rhombohedral Ba3Fe2(SeO3)6 in R-3c, no. 167 by ML-r2SCAN+U -> shear modulus 25.3 GPa